Rb₂HfBi₂Pb₃O₁₀ [P4̄, tetragonal] was studied in ML-r2SCAN+rVV10, where its compression modulus equals 52 GPa. In0.375Al0.5Ga0.125N/AlN on GaN(0001) was studied in ML-HSE06 with spin–orbit coupling (remark: this method failed a lab check), where its CBO (AlN relative to In₀.₃₇₅Al₀.₅Ga₀.₁₂₅N) equals 1.72 eV. Within ML-r2SCAN, Cd₆TcH₁₂Ru₂ [Ama2, orthorhombic] is found to have a compression modulus of 79 GPa. potassium silver copper bromide (K₂AgCuBr₄) [Pbca, orthorhombic] was studied in ML-r2SCAN+rVV10, where its effective hole mass equals 5.5 m0.